At the ML-HSE06 + SOC level, ZnO/In0.0625Al0.9375N on AlN(0001) (remark: this method failed a lab check) shows an electron barrier from the first layer into the second of 1.4 eV.
At the ML-r²SCAN+U level, BaFeMo2O8 in C2/m (remark: without LO-TO splitting) shows a top optical phonon of 935 cm⁻¹.
At the ML-r²SCAN+rVV10 level, Sr4Te2SeO in No. 10 shows a hole mass of 0.7 m_e.
At the ML-DFT (PBEsol) level, Nb2MgGa3 in P63/mmc shows a resistivity at 300 K of 29 μΩ cm.
At the ML-r²SCAN+rVV10 with HSE06 band edges level, orthorhombic NiGe(001) on top of orthorhombic InGaN2(100) [wurtzite (11-20)] (remark: this method failed a lab check) shows an electron barrier of 0.0 eV.
According to ML-r2SCAN meta-GGA, Sc3CoPt2 in Cmmm has a shear modulus of 57 GPa.
At the ML-r²SCAN+rVV10 level, cubic PbSe(110)/tetragonal SrTiN2(001) (remark: this method failed a lab check) shows a work of separation of 0.6 J/m².
According to ML-r²SCAN+rVV10, tetragonal CsN3(112)/trigonal Ge2Sb2Te5(0001) (remark: this method failed a lab check) has a work of separation of 0.2 J/m².
According to ML-r²SCAN with HSE06's shift, amorphous Si50Y25Ta25 oxide (remark: a learned potential made the glass; this method failed a lab check) has a predicted Tauc gap of 5.3 eV.
At the ML-r²SCAN+rVV10 level, a-Se0.51Te0.43Y0.06 (remark: a learned potential made the glass) shows a Young's modulus of 18 GPa.
According to ML-r²SCAN with hybrid band edges, an a-B0.8Be0.2O1.4 gate dielectric on Si (remark: a learned potential made the glass; this method failed a lab check) has an electron barrier of 3.5 eV.
According to ML-r2SCAN meta-GGA, AuRhSeO6 in No. 163 has a bulk modulus of 141 GPa.
At the ML-GW (G0W0 from r²SCAN) level, CaMg4O8 in No. 12 shows a predicted band gap of 6.7 eV.
According to ML-RPBE, the (001) surface of CuTaS in No. 62 has an adsorption energy of H by RPBE of -0.3 eV.
According to ML-r2SCAN meta-GGA, the (112) surface of ScZn3 in I4/mmm has a work function of 4.0 eV.
At the ML-r²SCAN and r²SCAN+rVV10 level, HgAl4As4S in No. 160 shows an electronic permittivity of 8.
At the ML-r2SCAN meta-GGA level, a dilute solid solution of tin in Ir in No. 225 shows a heat of solution from its element of 0.6 eV.
At the ML-r²SCAN+U level, Na2Cu5Ge4O14 in No. 2 shows a predicted band gap of 2.2 eV.
According to ML-DD-r²SCANH with spin-orbit coupling, BeZn2Si2O7 in No. 113 has a predicted band gap of 7.8 eV.
According to ML-r2SCAN meta-GGA, the Nb3Si/a-SiO2 interface (remark: a learned potential made the glass) has a unrelaxed work of separation of 1.4 J/m².
At the ML-r2SCAN meta-GGA level, Th2BPdPtRh4 in No. 63 shows a predicted band gap of 0.0 eV.
At the ML-r2SCAN meta-GGA level, a neutral P vacancy in Ti3PN in Cmcm (P-rich) shows a defect formation energy of 4.0 eV.
At the ML-r2SCAN meta-GGA level, Ba2NiRh in No. 160 shows a resistivity at 300 K of 40 μΩ cm.
According to ML-r²SCAN+rVV10 with HSE06 band edges, tetragonal TlSe(100)/tetragonal ScVO4(100) has a valence offset (film less substrate) of 3.1 eV.